Machine-learning estimates, not calculations

Q: What does ML-predicted r2SCAN+rVV10 give for the Cu(111)/ZnPdF₆(0001) interface (remark: this method failed a lab check: work of separation)?
A: The work per unit area to separate the interface into two free surfaces is 2.34 J/m².

Task: estimate the ML-predicted r2SCAN+rVV10 result for the Ta₂O₅(111) (B-type pentoxide type)–Ag(001) interface (remark: this method failed a lab check: a work of adhesion's change between two substrates).
Answer: reversible work per unit area to separate the interface into two free surfaces 0.61 J/m²

Task: estimate the ML-predicted r2SCAN+rVV10 result for the In(101)/orthorhombic SrZrO₃(010) interface (remark: this method failed a lab check: work of separation).
Answer: work per unit area to separate the interface into two free surfaces 0.71 J/m²

Q: What does ML-predicted r2SCAN+rVV10 give for the Zr₂InN(10-10)/Ni₃Se₂(11-20) interface?
A: The work per unit area to separate the interface into two free surfaces is 2.62 J/m².

Q: What does ML-predicted r2SCAN+rVV10 give for the Mo₅Si₃(101) (W5Si3 type)–Ni(111) interface (remark: this method has passed no lab check, and failed one on pairs that react)?
A: The reversible work per unit area to separate the interface into two free surfaces is 4.26 J/m².

Task: estimate the ML-predicted r2SCAN+rVV10 result for Pnma GeS(100) on Pnma SrH2(001).
Answer: work per unit area to separate the interface into two free surfaces 0.46 J/m²

Q: What does ML-predicted r2SCAN+rVV10 give for the MgSiN₂(010)/SrCaGe(001) interface?
A: The work per unit area to separate the interface into two free surfaces is 1 J/m².

Q: What does ML-predicted r2SCAN+rVV10 give for the Ni₃Si(110)/Pd₃Sn(111) interface?
A: The work per unit area to separate the interface into two free surfaces is 3.56 J/m².

Task: estimate the ML-predicted r2SCAN+rVV10 result for the Nb₃Sn(100)/ZrGe₂(001) interface.
Answer: work per unit area to separate the interface into two free surfaces 3.18 J/m²

Q: What does ML-predicted r2SCAN+rVV10 give for the W₂B(101) (CuAl2 type)–CuAu(101) interface (remark: this method has passed no lab check, and failed one on pairs that react)?
A: The reversible work per unit area to separate the interface into two free surfaces is 3.55 J/m².

Task: estimate the ML-predicted r2SCAN+rVV10 result for the ZrSi(111)/RuAl(100) interface.
Answer: work per unit area to separate the interface into two free surfaces 4.79 J/m²

Task: estimate the ML-predicted r2SCAN+rVV10 result for I222 Ag2BaSnSe4(010) on P-3m1 CaMg2Sb2(10-11).
Answer: work per unit area to separate the interface into two free surfaces 0.41 J/m²